Surrogate-model predictions

Within surrogate r2SCAN+rVV10, hexagonal LaZn5(11-21) on a tetragonal HfH2(101) substrate is found to have a work of separation (WoS) of 2 J/m².
Within surrogate r2SCAN+rVV10, Co(0001) on ZnF2(100) (rutile structure) (remark: this method has passed no lab check, and failed one on pairs that react) is found to have an interfacial cleavage energy of 0.62 J/m².
Within surrogate r2SCAN+rVV10, Pmmn TaNi3(001) on P63/mmc Ti(0001) is found to have a work of separation (WoS) of 5.09 J/m².
Within surrogate r2SCAN+rVV10, tetragonal Ta2Si(112) on a face-centered cubic Pt(111) substrate is found to have a work of separation (WoS) of 5.14 J/m².
Within surrogate r2SCAN+rVV10, orthorhombic AuSn4(110) on a cubic GaN(110) substrate (remark: this method failed a lab check: work of separation) is found to have a work of separation (WoS) of 1.31 J/m².
Within surrogate r2SCAN+rVV10, cubic LaCd(110) on a cubic Cu3NbSe4(100) substrate (remark: this method failed a lab check: work of separation) is found to have a work of separation (WoS) of 1.44 J/m².
bct In(110) on a SiO2(101) (I-42d) substrate was studied in surrogate r2SCAN+rVV10 (remark: this method failed a lab check: work of separation), where its work of separation (WoS) equals 1.54 J/m².
monoclinic Nb2Se3(10-1) on a monoclinic TaSe3(10-2) substrate was studied in surrogate r2SCAN+rVV10, where its work of separation (WoS) equals 0.39 J/m².
Ir(001) on VSi-ended V3Si(001) (A15 structure) was studied in surrogate r2SCAN+rVV10 (remark: this method has passed no lab check, and failed one on pairs that react), where its interfacial cleavage energy equals 6.14 J/m².
Within surrogate r2SCAN+rVV10, C49 ZrSi2(001) on an orthorhombic Ag2BaSnSe4(001) substrate (remark: this method failed a lab check: work of separation) is found to have a work of separation (WoS) of 1.11 J/m².
CsCl-type YAg(100) on a cubic YZn(100) substrate was studied in surrogate r2SCAN+rVV10, where its work of separation (WoS) equals 3.14 J/m².
Within surrogate r2SCAN+rVV10, body-centered cubic Nb(111) on a face-centered cubic Au(111) substrate is found to have a work of separation (WoS) of 3.78 J/m².
Within surrogate r2SCAN+rVV10, orthorhombic Sr2Nb2O7(010) on a cubic ZrOS(100) substrate is found to have a work of separation (WoS) of 1.66 J/m².
Fm-3m HfN(100) on I41/amd ZrSiO4(110) was studied in surrogate r2SCAN+rVV10 (remark: this method failed a lab check: work of separation), where its work of separation (WoS) equals 1.35 J/m².
Within surrogate r2SCAN+rVV10, P4/mmm TaRu(101) on I4/mmm Pr2O2Te(101) (remark: this method failed a lab check: work of separation) is found to have a work of separation (WoS) of 1.48 J/m².
P-3m1 Sb2Te(0001) on Pm-3m TiIr3(110) was studied in surrogate r2SCAN+rVV10, where its work of separation (WoS) equals 3.12 J/m².